Provenance: each value below was estimated by a machine-learned model emulating the named method, and none was calculated or measured. Some random noise has been added.

Note on S on the Se sublattice as a nearest neighbour of the F_Se substitutional defect in 1L-MoSe2: pair stabilization energy (energy saved by combining two neutral defects into a neutral complex) with ML-HSE06 hybrid DFT is 0.43 eV.
As for Ta(110) in contact with N-terminated Ta2N(-12-11) across an interface containing H impurities at 1.1e15 cm⁻² (remark: this method has passed no lab check, and failed one on pairs that react), the film-substrate work of separation (including relaxation, with the impurity remaining on the surface where it is more stable) with ML-r2SCAN+rVV10 comes out at 3.1 J/m^2.
Modelling W(110) deposited over 9.2 atoms of Si per square nanometre on HfN(110) (remark: this method has passed no lab check, and failed one on pairs that react) with ML-r2SCAN+rVV10, one finds that the separation energy per unit area (after relaxation, impurity kept on the side that minimizes the energy) is about 3.3 J/m^2.
At the ML-r2SCAN meta-GGA level, the dopant segregation energy (positive if the dopant prefers the semiconductor interior to every interface site) for an extra O atom between lattice sites at an interface site in the VSi2 (CrSi2 type)/SiGe(100) stack (remark: an idealized interface) is -0.95 eV.
According to ML-r2SCAN+rVV10, the work of separation (relaxed, with the impurity staying on whichever surface gives the lower energy) for Cr(110) deposited over 4.6 atoms of C per square nanometre on Si2N2O(110) (remark: this method failed its lab check) equals about 2.1 J/m^2.
The binding energy of the complex (isolated defects minus complex) for neutral pair from neutral constituents obtained with ML-HSE06 hybrid DFT for a pair made of an interstitial Al atom and an interstitial Al atom in diamond-cubic germanium (Fd-3m) is about 1.1 eV.
We report the ML-r2SCAN meta-GGA interfacial work of separation for the In(101)/Hf-terminated SrHfO3(101) junction incorporating 9.0e14 S atoms per square centimetre (remark: not checked against measurements) as about 0.51 J/m^2.
Property: pairing energy (energy cost of separating the pair) for neutral pair from neutral constituents; system: Ca substituting for Ga complexed with a vacancy on the Ga sublattice in Ga1 In1 O4 Zn1 (P2/m, no. 10, ordered mixed crystal); ML-HSE06 hybrid DFT value: about -0.5 eV.
Result for a single C interstitial held at a dopant-vacancy complex of composition P3V in α-Ge, ML-HSE06 hybrid DFT level, sequential binding energy (energy with which the preformed neutral cluster holds one further neutral interstitial): about 2.2 eV.
According to ML-r2SCAN meta-GGA, the work of adhesion (energy per area to part the interface into relaxed surfaces, leaving the impurity where the energy is lower) for the Al3Sc(111)/Al-terminated V2AlC(0001) boundary decorated with F at a coverage of 0.92 ML (remark: not checked against measurements) equals 0.6 J/m^2.
Estimated complex binding energy (isolated defects minus complex) for neutral pair from neutral constituents for Fe_i-Mn_i in zinc-blende gallium arsenide (F-43m) (ML-HSE06 hybrid DFT): 2.5 eV.
At the ML-r2SCAN+rVV10 level, the interfacial work of separation for an overlayer of RuAl(110) on YF3(001) with a sheet density of 1.3e15 O atoms per cm² at the buried interface (remark: this method failed a lab check: a work of adhesion's change between two substrates) is about 1.0 J/m^2.
The ML-HSE06 hybrid DFT incremental binding energy (separate cluster and interstitial minus the combined complex, all neutral) for diamond cubic Si (Fd-3m) containing interstitial Au attached to a dopant-vacancy complex of composition Ge3V is 5.5 eV.
The ML-HSE06 hybrid DFT result for the binding energy of the complex (positive if bound) for neutral defects of N on O's site next to interstitial S in α-quartz SiO2 (P3221) is 2.8 eV.
Question: For B occupying one Si site located at the Si(100)/Hf5Ga3 boundary (remark: an idealized interface), what is the segregation energy (minimum dopant energy over interface sites minus its energy within the semiconductor) in ML-r2SCAN meta-GGA? Answer: about -2.06 eV.
